These calculated values have been blurred a little, so none is exact

4H-SiC (P63mc), P_C-S_C pair by approximate HSE06 → transition level above valence band (+2/+1) 2.53 eV
monoclinic HfO2, Ta occupying one Hf site as a nearest neighbour of In substituting for Hf by approximate HSE06 → thermodynamic -1/-2 level above the valence band 5.9 eV
α-Al2O3 (R-3c), C substituting for Al next to a missing O atom by approximate HSE06 (remark: C_Al–v_O(+3) may not be converged; C_Al–v_O can rearrange into a lower defect) → location of ε(+3/+1) above the valence band edge 2.82 eV
monoclinic ZrO2 (P21/c), Ge_Zr substitution paired with the Zr vacancy by approximate HSE06 (remark: Ge_Zr–v_Zr(-4) may not be converged; Ge_Zr–v_Zr(-6) may not be converged) → ε(-4/-6) referenced to the valence band edge 4.34 eV
α-quartz SiO2, C_Si-O_i pair by approximate HSE06 (remark: the host may rearrange around C_Si–O_i(+2)) → transition level above valence band (+2/+1) 0.59 eV
h-BN (P63/mmc), Be_B-Mg_B pair by approximate HSE06 (remark: the host may rearrange around Be_B–Mg_B(+1); Be_B–Mg_B(0) has rearranged away from the named sites) → E(+1/0) − E_VBM -0.48 eV
rhombohedral perovskite LaAlO3, single Al vacancy and substitutional Hf on the Al site on neighbouring sites by approximate HSE06 (remark: the host may rearrange around Hf_Al–v_Al(+2); the host may rearrange around Hf_Al–v_Al(+1)) → ε(+2/+1) above the valence band maximum 0.71 eV
bulk 2H-MoS2, nearest-neighbor pair of a S vacancy and a S vacancy by approximate HSE06 (remark: v_S–v_S(-3) has its parts in two layers) → transition level above valence band (-1/-3) 1.3 eV
zinc-blende GaAs, 1NN complex of a single Ga vacancy with the C_As substitutional defect by approximate HSE06 (remark: C_As–v_Ga(0) can rearrange into a lower defect; the host may rearrange around C_As–v_Ga(0); C_As–v_Ga can rearrange into a lower defect) → 0/-1 charge-state transition energy above the VBM 0.38 eV
cuprite (Cu2O), Zn on Cu's site next to a vacancy of O by approximate HSE06 → +1/0 thermodynamic level (from VBM) 2.12 eV
cubic Sc2O3, N in place of one O atom paired with a H_i interstitial by approximate HSE06 (remark: N_O–H_i(+5) may not be converged) → ε(+5/+3) − E_V 1 eV